Surrogate-model predictions

Pnma CoB(001) on Immm LiC(101) | surrogate r2SCAN+rVV10 (remark: this method failed a lab check: work of separation) | W_sep: 1.28 J m-2
F4̄3m NiMnSb(100)/I4/mmm WSi₂(001) interface | surrogate r2SCAN+rVV10 | W_sep: 3.33 J m-2
Pa-3 ZnSe2(100) on Fm-3m NaF(100) | surrogate r2SCAN+rVV10 | W_sep: 0.26 J m-2
C2/m NbAs₂(201̄)/Im3̄m V(110) interface | surrogate r2SCAN+rVV10 | W_sep: 3.87 J m-2
I4₁/amd NbBO₄(100)/F4̄3m ScNiBi(110) interface | surrogate r2SCAN+rVV10 | W_sep: 1.29 J m-2
Fm3̄m CaF₂(111)/R3̄m NaInS₂(101̄1) interface | surrogate r2SCAN+rVV10 | W_sep: 0.4 J m-2
R3̄c GaF₃(0001)/P3̄m1 HfS₂(0001) interface | surrogate r2SCAN+rVV10 | W_sep: 0.16 J m-2
Fd-3m YRh2(100) on P63/mmc La(0001) | surrogate r2SCAN+rVV10 | W_sep: 3.37 J m-2
I41md TaAs(001) on Cmcm Gd3NbO7(010) | surrogate r2SCAN+rVV10 (remark: this method failed a lab check: work of separation) | W_sep: 1.43 J m-2
P6₃/mmc Ru(0001)/P4̄2₁c Pd₄S(110) interface | surrogate r2SCAN+rVV10 | W_sep: 4.22 J m-2
R-3m Ti8C5(0001) on Fm-3m Au(111) | surrogate r2SCAN+rVV10 | W_sep: 4.17 J m-2
P6/mmm TiB₂(101̄2)/R32 Ni₃Se₂(011̄2) interface | surrogate r2SCAN+rVV10 | W_sep: 2.67 J m-2
Fd3̄m HfMo₂(110)/Cmcm YGe₃(010) interface | surrogate r2SCAN+rVV10 | W_sep: 4.35 J m-2
P6₃/mmc Ta₂AlC(0001)/F4̄3m CdTe(111)B interface | surrogate r2SCAN+rVV10 (remark: this method failed a lab check: work of separation) | W_sep: 2.63 J m-2
Pna2₁ BiInO₃(110)/P2₁/c NdS₂(100) interface | surrogate r2SCAN+rVV10 | W_sep: 0.88 J m-2
I4̄2d AgInS₂(101)/F4̄3m LiAlGe(110) interface | surrogate r2SCAN+rVV10 | W_sep: 1.22 J m-2